Compound	Symmetry	Method	Hole mass parallel to the c-axis [m_e]
RbSc3NbIn3Ag6Se14	No. 82	ML-r2SCAN+rVV10	7.8
Ca2MnTe3	No. 160	ML-r²SCAN	1.11
CaAg2SnCl6	No. 148	ML-r2SCAN+rVV10	3.5
SrSbS2F	No. 129	ML-r²SCAN	10.5
K2SnTe2	No. 36	ML-r²SCAN	0.75
MgZr4(AsO4)6	No. 148	ML-r²SCAN	10.3
Rb2Cd2BrCl5	No. 26	ML-r2SCAN+rVV10	4.7
Rb2Cu2SeO	Amm2	ML-r2SCAN+rVV10	4.1
Te3B3S7F	No. 33	ML-r²SCAN	1.42
LiLuTeSe	No. 111	ML-r2SCAN+rVV10	1.28
NaNpAsN	P3m1	ML-r2SCAN+rVV10	3.9
Ba3RaSn4O12	Pmmm	ML-r²SCAN	1.95
Sr2Pb2CuCoO6	P63/mmc	ML-r2SCAN+U	4.0
Na5LiAs2	No. 194	ML-r2SCAN+rVV10	5.5
C11H17N5S2	No. 2	ML-r2SCAN+rVV10	4.4
C14H20O2	No. 2	ML-r²SCAN	4.3
Tl2Mg3Te4	No. 72	ML-r2SCAN+rVV10	1.23
Li3Ba3Sb2As	No. 2	ML-r2SCAN+rVV10	0.63
K2Ti(NH2)6	No. 167	ML-r²SCAN	2.63
NiInS2	No. 33	ML-r²SCAN	3.1
C11H9ClN4S	No. 7	ML-r2SCAN+rVV10	5.3
Cs2Tl4V2TeS7	No. 4	ML-r2SCAN+rVV10	2.80
Sr2YGaO5	No. 36	ML-r²SCAN	4.3
LiPO3	P4mm	ML-r²SCAN	7.5